According to ML-r2SCAN+rVV10, tetragonal Cu2CdSnTe4(001) with a hexagonal BaAgSb(10-12) overlayer (remark: this method failed a lab check) has a work of separation of 0.9 J/m^2.
At the ML-r2SCAN+rVV10 level, P63/mmc MoSe2(0001) on Pnnm RuP2(101) (remark: this method failed a lab check) shows a work of separation of 0.7 J/m^2.
According to ML-r2SCAN+rVV10, I4/mmm OsAl2(101) on Immm Rb2PtS2(011) (remark: this method failed a lab check) has a work of separation of 0.7 J/m^2.
At the ML-r2SCAN+rVV10 level, I4/mmm In(110) on Fd-3m MgIn2S4(100) (remark: this method failed a lab check) shows a work of separation of 0.8 J/m^2.
According to ML-r2SCAN+rVV10, Fm-3m ScSe(100) on P3221 SiO2(10-10) (remark: this method failed a lab check) has a work of separation of 2.2 J/m^2.
According to ML-r2SCAN+rVV10, orthorhombic Ba2ZnBi2(010) with a hexagonal MnAs(10-10) overlayer (remark: this method failed a lab check) has a work of separation of 0.8 J/m^2.
At the ML-r2SCAN+rVV10 level, I4/mmm In(101) on P6/mmm SrPd5(10-10), fit 4 (remark: this method failed a lab check) shows a work of separation of 3.0 J/m^2.
At the ML-r2SCAN+rVV10 level, P-6m2 TaN(10-10) on P-31m BaSb2O6(10-11), fit 2 (remark: this method failed a lab check) shows a work of separation of 1.2 J/m^2.
According to ML-r2SCAN+rVV10, tetragonal AgAlS2(110) with a TiO2(101) (I41/amd) overlayer (remark: this method failed a lab check) has a work of separation of 0.9 J/m^2.
At the ML-r2SCAN+rVV10 level, Fm-3m SrF2(111) on P-4m2 Si3Ge(110) [diamond structure (100)] (remark: this method failed a lab check) shows a work of separation of 0.6 J/m^2.
According to ML-r2SCAN+rVV10, tetragonal V3B2(100) with a trigonal CuScS2(11-20) overlayer (remark: this method failed a lab check) has a work of separation of 3.0 J/m^2.
According to ML-r2SCAN+rVV10, As2S3(100) (C2/m) with a rhombohedral Ti5Al2C3(0001) overlayer (remark: this method failed a lab check) has a work of separation of 4.2 J/m^2.